Within ML-r²SCAN, lanthanum palladium platinum silicide (La2PdPt4Si3) (space group #115) is found to have a resistivity times mean free path along worst axis of 41 ×10⁻¹⁶ Ω m². Within ML-r²SCAN, yttrium rhodium indium germanide (Y3RhIn3Ge2) (space group #189) is found to have a resistivity times mean free path along worst axis of 39 ×10⁻¹⁶ Ω m².